# Output of a DFT surrogate (not simulated directly)

crystal  functional  remark  result
platinum(110)/monolayer arsenene junction  ML-r²SCAN+rVV10  -  unrelaxed work of separation W$_{sep}$ 2.7 J m⁻²
amorphous Si$_{0.68}$Ca$_{0.25}$Mg$_{0.07}$O$_{1.328}$N$_{0.234}$  ML-r²SCAN+rVV10  a learned potential made the glass  density 2.7 g/cm³